Values estimated by a neural network for possibly hypothetical materials.

CsAlS₂ (I4/mcm, no. 140), (110) surface plane by ML-r2SCAN+rVV10 → surface energy 0.28 J/m2
Zr₂TeBr₂ (P6₃/mmc, no. 194) by ML-DFT (r2SCAN) → estimated band gap 0.05 eV
LaCuIn4 (Cmcm), In and Cu on each other's sites, charge: 0 by ML-DFT (r2SCAN) → energy to exchange two nearby atoms 0.99 eV
amorphous Sb38Te32Ga30 by ML-r2SCAN+rVV10 (remark: a learned potential made the glass) → Young's modulus 35.4 GPa
Rb₂PbCl₆(110) (Fm3̄m)/ZnS(110) (F4̄3m) heterostructure by ML-r2SCAN+rVV10 with HSE06 band edges → valence offset (film less substrate) -1.71 eV
Pd₆NiAl₂ (Fmmm, no. 69) by ML-DFT (r2SCAN) → bulk modulus 177 GPa
amorphous In19Ge9Te66S6 by ML-r2SCAN with HSE06's shift (remark: a learned potential made the glass; this method failed a lab check) → estimated Tauc gap 0.71 eV
amorphous Ti0.7Mg0.3O1.7 on monolayer WS2 by ML-r2SCAN with hybrid band edges (remark: a learned potential made the glass; this method failed a lab check) → electron barrier 0.72 eV
amorphous Al74Zr16Ni10 oxide by ML-r2SCAN+rVV10 (remark: a learned potential made the glass) → density 3.81 g/cm³
Rb₆SrRu₃O₃F₁₆ (P6₃/m, no. 176), F_O + O_F antisite pair, charge: 0 by ML-DFT (r2SCAN) → energy to exchange two nearby atoms 1.64 eV
Rb₃BaGd₂Lu₂O₇N (Cm, no. 8) by ML-r2SCAN+rVV10 → mean electron effective mass 0.68 m_e
Pb3Ta on amorphous ZrO2 by ML-DFT (r2SCAN) (remark: a learned potential made the glass) → unrelaxed work of separation 0.37 J/m²
interface of Y₀.₅La₀.₅ScO₃ with YInO₃ grown on SrTiO₃(001) by an ML model of a dielectric-dependent hybrid+SOC (remark: this method failed a lab check) → hole barrier from the first layer into the second -0.16 eV
BaLaNi (C2/m, no. 12) by ML-r2SCAN+rVV10 → plasma frequency 2.49 eV
Bi(0001) on top of W₂B(101) by ML-r2SCAN+rVV10 (remark: this method failed a lab check) → work of separation 2.03 J/m²
Y₃Ge₅ on top of GaSb(100) by ML-DFT (r2SCAN) → interface energy 0.10 J/m²
BiW on amorphous ZrO2 by ML-DFT (r2SCAN) (remark: a learned potential made the glass) → unrelaxed work of separation 0.22 J/m²
crystalline Ta₃Nb on top of amorphous HfO₂ by ML-DFT (r2SCAN) (remark: a learned potential made the glass) → unrelaxed work of separation 3.24 J/m²
Pt3CuAg2 (P-3m1) by ML-r2SCAN+rVV10 → shear modulus 66 GPa
AgSbF₄ (P2₁3, no. 198), (100) surface plane, from the bulk band edges by ML-hybrid DFT (HSE06) → ionization energy 7.51 eV
MgAl₂C₂ (P3̄m1, no. 164), Sr_Al, Δμ at the growth limit of lowest defect ΔH_f by ML-r2SCAN with HSE06 band edges (remark: further charges may be stable) → formation energy with Fermi level in mid gap 3.95 eV
Ga (gallium) (Pm3̄n, no. 223), dilute Al impurity by ML-DFT (r2SCAN) → heat of solution from its element 0.22 eV
GaAlO₃ (C2/m, no. 12), Si_Ga by ML-hybrid DFT (HSE06) (remark: further charges may be stable) → transition level above valence band (+1/0) 5.16 eV
PrN(100) (Fm3̄m)/GdScO₃(001) (Pnma) heterostructure by ML-r2SCAN+rVV10 with HSE06 band edges (remark: 4f levels left out) → valence offset (film less substrate) 2.47 eV
Sr4B6O13 (I-43m) by ML-DFT (r2SCAN) → electronic permittivity by r2SCAN 2.66
zirconium-nitrogen glass (56 at.% Zr and 44 at.% N) by ML-DFT (r2SCAN) (remark: a learned potential made the glass) → density 6.37 g/cm³
Ba2ZnCoO4 (Pmma) by ML-hybrid DFT (HSE06) → estimated band gap 3.13 eV
Zr₄Si₄Ni₄MoRh₆ (P4/mmm, no. 123), (112) surface plane by ML-DFT (r2SCAN) → adsorption energy of CO by r2SCAN -2.39 eV
TiN(100) (Fm3̄m)/MoS₂(0001) (R3m) by ML-r2SCAN+rVV10 (remark: this method failed a lab check) → work of separation 0.81 J/m²
Ca₂MnZn₃P₃O₁₆ (P2/c, no. 13) by ML-hybrid DFT (HSE06) → estimated band gap 1.78 eV
BaCa5Te6 (C2/m), N on Te's site, in the growth that favours it most by ML-r2SCAN+rVV10 with HSE06 band edges (remark: further charges may be stable) → formation energy with Fermi level in mid gap 2.13 eV
Zn-Sn-Ga-O glass (cation ratio Zn:Sn:Ga = 49:29:22) by ML-r2SCAN+rVV10 (remark: a learned potential made the glass) → formation energy -1.73 eV/atom